Q: What does ML-DFT (r2SCAN) give for orthorhombic Rh5Ru4Zn (space group Pmmm, #47)?
A: The absorption of a small sphere in water (400 to 700 nm) is 6.7 μm²/μm³.